Surrogate-model predictions

formula, space group, case, functional, result
quartz (SiO₂), P3₂21, (Nᵢ + Liᵢ) complex, estimated HSE, binding energy (positive if they attract) (Li_i(+1) + N_i(+2) → Li_i–N_i(+3)) -1.64 eV
4H-SiC, -, (I_{C} + B_{C}) complex, ML-predicted HSE, binding energy (positive if they attract) (Fermi level at the valence band's top) 0.76 eV
alpha-Al2O3, R-3c, Ge on Al's site next to Sr on Al's site, ML-predicted HSE, binding energy (positive if they attract) (Ge_Al(-1) + Sr_Al(-1) → Ge_Al–Sr_Al(-2)) -0.2 eV
HfO2, Pca21, P on Hf's site next to interstitial C, estimated HSE, binding energy (positive if they attract) (P_Hf(+1) + C_i(-2) → P_Hf–C_i(-1)) 2.57 eV